Estimated by a model fitted to DFT

{"compound": "I41md NbAs(001) on Cmc21 MoP2(010)", "method": "ML-estimated r2SCAN+rVV10", "work per unit area to separate the interface into two free surfaces [J/m²]": 3.59}
{"compound": "Pnma PdSi(011) on Fm-3m MnS(100)", "method": "ML-estimated r2SCAN+rVV10", "remark": "this method failed a lab check: work of separation", "work per unit area to separate the interface into two free surfaces [J/m²]": 1.04}
{"compound": "Cu3Sn(001) deposited on NdPt2(100)", "method": "ML-estimated r2SCAN+rVV10", "work per unit area to separate the interface into two free surfaces [J/m²]": 2.57}
{"compound": "CoSi(110) deposited on Ba5Sb4(201)", "method": "ML-estimated r2SCAN+rVV10", "remark": "this method failed a lab check: work of separation", "work per unit area to separate the interface into two free surfaces [J/m²]": 1.55}